Approximate values from a learned model for known or invented materials.

CoSi₂(110) contact to 1L Bi₂Te₃ by ML-r²SCAN+rVV10 with HSE06 band edges (remark: this method failed a lab check) -> n-type barrier height -0.61 eV